Properties predicted by machine learning for materials that may not exist

Calculations on rhombohedral Ca₆Hf₁₃N₁₉ (space group No. 148) with ML-DFT-r2SCAN yield a C_abs/V of a small sphere in water (400–700 nm) of 6.91 μm²/μm³.
Calculations on rhombohedral K₂AgIrCl₆ (space group No. 160) with ML-r2SCAN+rVV10 yield a hole effective mass along the c axis of 2.79 m_0.
With ML-DFT-r2SCAN, we obtain for CaSc2Ag3 (space group P4/mmm) a ρλ product along the best axis of 10.4 ×10⁻¹⁶ Ω m².
With ML-DFT-r2SCAN, we obtain for tetragonal Sc₄Pt₃Sn (space group No. 123) a volume of 18.9 Å³/atom.